Within ML-DFT (r2SCAN), Bi4Ni2Sr (#141) is found to have a formation energy of -0.22 eV/atom.

Within ML-r2SCAN with HSE06 band edges, a lithium-on-phosphorus antisite defect (LiP) in Sn2InLiP4 (#82) (remark: further charges may be stable) is found to have a transition level above valence band (0/-1) of 1.10 eV.

Within ML-DFT (r2SCAN), La5Si3 on AlGaN2(0001) is found to have an interface energy of 0.45 J/m².

Within ML-DFT (r2SCAN), AgCu2Mg (#99) (remark: without LO-TO splitting) is found to have a highest zone-center phonon frequency of 264 cm-1.

Within an ML model of the study of adsorption in HSE06 (starting from r2SCAN's structures), the (10-10) surface plane of Ti3GeN2 (#194) is found to have an adsorption energy of H by HSE06 of -0.10 eV.

2L-CoSe3 was studied in ML-r2SCAN+rVV10 (remark: this method failed a lab check), where its work of separation equals 0.583 J/m².

Within ML-DFT (r2SCAN), Cd3Li2Na4Ge3S12 (#31) is found to have a hole mass of 2.41 m_e.

The (011) surface plane of Y4Ni4La3 (#71) was studied in ML-DFT (r2SCAN), where its work function equals 2.69 eV.

Within ML-DFT (r2SCAN), the Ir–V antisite pair in L12 Ir3V (charge: 0) is found to have an energy to exchange two nearby atoms of 2.17 eV.

A neutral bismuth vacancy (VBi) in CuBiO3 (#62) (Bi-rich limit) was studied in ML-DFT (r2SCAN), where its formation energy equals 6.66 eV.

A neutral molybdenum vacancy (VMo) in Al5Mo2TiSi (#5) (Mo-rich limit) was studied in ML-DFT (r2SCAN), where its formation energy equals 2.42 eV.

Within ML-r2SCAN+U, Fe4Nb2Mn3Ba7O23 (#2) is found to have an estimated band gap of 0.76 eV.

Within ML-r2SCAN+rVV10, KBr(100) on RaAu2O4(112) (I41/a) (remark: this method failed a lab check) is found to have a work of separation of 0.64 J/m².

Within ML-DD-RSH-CAM, a zinc-on-selenium antisite defect (ZnSe) in BaZn3Se4 (#215) (remark: further charges may be stable) is found to have a transition level above valence band (0/-1) of 2.56 eV.

The Ru–Ba antisite pair in double perovskite RuGdBa2O6 (charge: 0) was studied in ML-DFT (r2SCAN), where its energy to exchange two nearby atoms equals 6.62 eV.

Within ML-r2SCAN+rVV10 with HSE06 band edges, rhombohedral Ga2O3(0001)/CaPdF6(01-12) is found to have a valence offset (film less substrate) of 2.17 eV.

Sn9H8N3O5SFe (#11) was studied in ML-r2SCAN+rVV10, where its hole mass equals 2.09 m_e.

Within ML-r2SCAN+rVV10, amorphous Sn50Zr26Ga24 oxide (remark: a learned potential made the glass) is found to have a Young's modulus of 130 GPa.

Sn2CaO3 (#62) was studied in ML-DFT (r2SCAN) (remark: without LO-TO splitting), where its highest zone-center phonon frequency equals 589 cm-1.

the Mo2C(010)/SrMg2Bi2(0001) interface was studied in ML-r2SCAN+rVV10 with HSE06 band edges (remark: this method failed a lab check), where its electron barrier equals 0.40 eV.

Within ML-hybrid DFT (HSE06), Al2CaC2 (#38) is found to have an estimated band gap of 1.61 eV.

Within ML-r2SCAN+rVV10, GaSi2Se6 (#146) is found to have a shear modulus of 10.7 GPa.

Within ML-r2SCAN and r2SCAN+rVV10, AgIn4GaS8 (P-42m) is found to have an electronic permittivity of 5.88.

Within ML-DFT (r2SCAN), Mg2NbCdSiBi3 (#65) is found to have a phonon-limited resistivity at 300 K of 45.3 μΩ cm.